BaPdGa (P213) by ML-DFT (r2SCAN) (remark: probably metallic, and in good metals electrons carry most of the heat) -> κ_min 0.336 W/m·K